{"compound": "amorphous silicon strontium oxide (Sr/(Si+Sr) = 0.17)", "method": "ML-r2SCAN", "remark": "a learned potential made the glass", "formation energy [eV/atom]": -2.99}
{"compound": "LaPt2(111) deposited on GaAs(110)", "method": "ML-r2SCAN+rVV10", "remark": "this method failed a lab check", "work of separation [J/m²]": 1.97}
{"compound": "Ga2Te5(101) deposited on cubic CdSe(100)", "method": "ML-r2SCAN+rVV10", "remark": "this method failed a lab check", "work of separation [J/m²]": 0.52}
{"compound": "HfSiO4(101) on a HfSe3(001) substrate", "method": "ML-r2SCAN+rVV10 with HSE06 band edges", "valence offset (film less substrate) [eV]": -0.99}
{"compound": "Mg3Sc3Zn2Ag4Pd2", "space_group": "Pmm2", "method": "ML-r2SCAN", "phonon-limited resistivity at 300 K [μΩ cm]": 25.0}
{"compound": "Cr(110) on a CeO2(111) (fluorite structure) substrate", "method": "ML-r2SCAN+rVV10", "remark": "this method failed a lab check", "work of separation [J/m²]": 2.57}
{"compound": "Pd6SiTeO", "space_group": "I4mm", "method": "ML-r2SCAN", "formation energy [eV/atom]": -0.52}
{"compound": "MgWO4(010) on a SrSiO3(11-1) substrate", "method": "ML-r2SCAN+rVV10 with HSE06 band edges", "valence offset (film less substrate) [eV]": 0.20}
{"compound": "a-Ge–Sb–S (38 at.% Ge, 9 at.% Sb and 53 at.% S)", "method": "ML-r2SCAN", "remark": "a learned potential made the glass", "static dielectric constant": 16.2}
{"compound": "Zr2TcC21O48", "space_group": "P1", "system": "(011) surface", "method": "ML-r2SCAN", "surface energy [J/m2]": 0.32}
{"compound": "CuDy2HgSe4", "space_group": "C2, no. 5", "method": "ML-r2SCAN+rVV10", "remark": "4f levels left out", "predicted band gap [eV]": 0.81}
{"compound": "CaMnS4Si", "space_group": "C2/c, no. 15", "system": "manganese self-interstitial, at the allowed chemical potentials that minimize its formation energy", "method": "ML-r2SCAN+rVV10 with HSE06 band edges", "remark": "further charges may be stable", "formation energy with Fermi level in mid gap [eV]": 1.75}